compound	symmetry	system	theory	remark	result
Mo3P on top of AlN (0001)	-	-	ML-r2SCAN with HSE06 band edges	this method failed a lab check	electron barrier 2.27 eV
body-centered cubic Mo	-	dilute Zn impurity	ML-r²SCAN	-	heat of solution from its element 0.47 eV
WNb4CN4	Amm2, orthorhombic	N vacancy hopping, path: the easiest	ML-r2SCAN on a learned potential's paths	-	migration barrier 3.69 eV
amorphous Al61Hf22Y17 oxide	-	-	ML-r²SCAN	a learned potential made the glass	static dielectric constant 12.7
V3Y3Te6As4	P6_3/mmc, hexagonal	(10-10) surface plane	ML-PBEsol	-	surface energy 0.56 J/m2
SnSc2Se4	Fd-3m, cubic	Sc-on-Sn antisite	ML-HSE06	further charges may be stable	transition level above valence band (+1/0) 1.17 eV
CuNiSb5Rh	Cmmm, orthorhombic	-	ML-r²SCAN	-	bulk modulus 97 GPa
a-SiO2/a-HfO2 heterostructure with a ternary oxide interlayer of 50 cation% Dy and 50 cation% V	-	-	ML-r²SCAN	a learned potential made the glass; this method failed a lab check; the HfO2 is largely crystalline	threshold shift -0.222 V
a-Te-As-Sb-Ba (23 at.% As, 9 at.% Sb and 7 at.% Ba, balance Te)	-	-	ML-r2SCAN+rVV10	a learned potential made the glass	density 5.56 g/cm³
Sc3Sn2	I4/mmm, tetragonal	Sc vacancy hopping, path: the easiest	ML-r2SCAN on a learned potential's paths	-	migration barrier 0.92 eV
MoNi2Pt	Cmcm	-	ML-r²SCAN	-	bulk modulus 264 GPa
single-layer PtS2 on a TiS2 electrode	-	-	ML-r2SCAN+rVV10 with HSE06 band edges	this method failed a lab check	electron barrier 1.56 eV